Please note that all values here are machine-learned estimates of the indicated method's results, not actual calculations or measurements. Some random noise has been added.

In this work, the bulk-to-interface transfer energy (dopant energy at the best interface site minus that in the semiconductor) for one Sc atom in an interstitial position at the interface of amorphous Y2Zr2O7 on Si3Ge(001) (remark: an idealized interface; a learned potential made the glass) at the estimated r2SCAN level is -2.92 eV.
For the nearest-neighbour pair of the Pt interstitial and W on the Si sublattice in silicon, the association energy (energy released on pairing, with all species neutral) at the estimated HSE06 level of theory is about 1.37 eV.
When Sn(100) on W-ended W2B(001) (CuAl2 structure) with Zr at 2/3 monolayer coverage where the two meet (remark: this method has passed no lab check, and failed one on pairs that react) is treated with estimated r2SCAN+rVV10, the relaxed separation energy per unit area is 2.9 J/m².
According to estimated r2SCAN, the interfacial work of separation (both surfaces relaxed, impurity retained by the one that binds it more strongly) for the NiAl(110)/YB2(10-11) (aluminium diboride structure) stack with 8.4 atoms of S per square nanometre between the layers (remark: not checked against measurements) equals 0.9 J/m².
Modelling a single Na atom replacing La next to one Fe atom in an interstitial position in hexagonal La2O3 with estimated HSE06, one finds that the pair binding energy (neutral charge states, negative if unbound) is 5.2 eV.
